Throughout this document, values are a machine-learned model's estimates of what the named functional would produce, not calculations or measurements. Some random noise has been added.

The ML-HSE result for the E_b (neutral pair from neutral constituents, positive means attraction) of the (Se_Si–Hᵢ) defect complex in zinc-blende Si₀.₅Ge₀.₅ (F4̄3m, No. 216, ordered alloy phase) is about 1.6 eV.
Turning to Br on Si's site next to Y on Ge's site in zinc-blende SiGe (F-43m, an ordered alloy), the ML-HSE binding energy (positive if they attract) (between neutral defects) amounts to about 3.5 eV.
Estimated pair stabilization energy (energy saved by combining two neutral defects into a neutral complex) for an extra Pt atom on the monolayer adjacent to an adsorbed W atom in single-layer WSe2 (ML-HSE): 0.2 eV.
Property: sequential binding energy (energy with which the preformed neutral cluster holds one further neutral interstitial); system: the H_i defect attached to the Al4V complex in diamond cubic elemental silicon; ML-HSE value: 1.7 eV.
For the work of separation (relaxed, with the impurity staying on whichever surface gives the lower energy) for AgMg(110) deposited over F at an areal density of 5.6 nm^-2 on Mg-terminated MgB2(0001) (aluminium diboride structure) (remark: this method has passed no lab check, and failed one on pairs that react), the ML-r2SCAN+rVV10 value is 1.11 J/m2.
For the minimum segregation energy (interface minus semiconductor interior, at the most favourable site) of substitutional Ga on the Ge site at the buried interface of Pd (fcc)-covered Ge(001) (remark: an idealized interface), ML-r²SCAN yields -0.7 eV.
Entry for the HfN (rock salt)/SiGe(110) interface with the Sb-on-Si substitution (remark: an idealized interface): ML-r²SCAN segregation energy = -1.98 eV.
Based on ML-r²SCAN, the relaxed separation work (lower of the values for leaving the impurity on the film or on the substrate) for a layer of Ru(0001) on a substrate of In2O3(0001) (corundum structure) with B impurities at 3.8e14 cm⁻² sandwiched between them (remark: not checked against measurements) is estimated at 2.04 J/m2.
What does ML-HSE give for the stepwise interstitial binding energy of the defect in Si made by adding interstitial H to a complex of one vacancy and three N on adjoining lattice sites (remark: all defects neutral)? 2.9 eV.
ML-r2SCAN+rVV10 work of separation (relaxed, with the impurity staying on whichever surface gives the lower energy) for the interface between Au(001) and LiTaO3(10-10) (lithium niobate structure) containing 8.5e14 atoms/cm² of F (remark: this method failed a lab check: a work of adhesion's change between two substrates): 1.55 J/m2.
With the ML-r2SCAN+rVV10 functional, the work of separation for W-terminated W2B(001) (CuAl2 structure) coated with Mg(0001), with S at a dose of 3.2e14 cm^-2 at the boundary (remark: this method has passed no lab check, and failed one on pairs that react) works out to 2.1 J/m2.
